{"formula": "Na8Hf4Cr3WO24", "sg": "Pca21, #29", "xc": "ML-DFT (PBEsol)", "modulus of elasticity in shear [GPa]": 40}
{"formula": "RuAl(110) bonded to BaO-terminated BaTiO3(001)", "xc": "ML-r²SCAN+rVV10", "remark": "this method failed a lab check", "W_sep [J/m²]": 0.7}
{"formula": "a-Sb-Se-S (38 at.% Se and 21 at.% S, balance Sb)", "xc": "an ML model of a learned potential", "mass density (ρ) [g/cm^3]": 4.8}
{"formula": "ZrSe2Br2", "sg": "C2/c, #15", "xc": "ML-r²SCAN+rVV10", "electron band mass [m_e]": 1.3}
{"formula": "Sr-Ca-Mg-Pd compound Sr10Ca10Mg6Pd9", "sg": "P4/mmm, #123", "xc": "ML-DFT (r2SCAN)", "plasma frequency [eV]": 2.5}
{"formula": "calcium molybdenum oxide CaMo2O4", "sg": "I-4m2, #119", "xc": "ML-hybrid DFT (HSE06)", "estimated bandgap energy [eV]": 2.4}
{"formula": "a-AlO0.33N0.78–InGaAs2 interface", "xc": "ML-r²SCAN with hybrid band edges", "remark": "a learned potential made the glass; this method failed a lab check", "electron injection barrier [eV]": 2.1}
{"formula": "junction between Mg0.6875Cd0.3125Te and In0.3125Al0.625Ga0.0625Sb, pseudomorphic on CdTe(110)", "xc": "ML-HSE06 with spin–orbit coupling", "remark": "this method failed a lab check", "VBM of Cd0.3125Mg0.6875Te relative to In0.3125Al0.625Ga0.0625Sb [eV]": -1.2}